Estimated by a model fitted to DFT

{"formula": "Pt3Si (11-1)/Hf3Ge2 (110) interface", "xc": "surrogate r2SCAN+rVV10", "interfacial work of separation [J m⁻²]": 4.65}
{"formula": "P6/mmm NbB2(0001) on P6/mmm SrPd5(10-10)", "xc": "surrogate r2SCAN+rVV10", "interfacial work of separation [J m⁻²]": 4.8}